ML estimates (not simulated directly):

With ML-r2SCAN+rVV10, we obtain for P42/mnm TaO2(100) on P63/mmc Ti3AlC2(0001) (remark: this method failed a lab check) a work of separation of 3.52 J/m².